LiMnSbO4 in Cmcm, #63, 300 K
functional: ML-r2SCAN+U
median relaxation time τ of the heat carriers: 12 ps

Mg2SnO4 in P4122, at 300 K
functional: ML-DFT-r2SCAN
median relaxation time τ of the heat carriers: 42 ps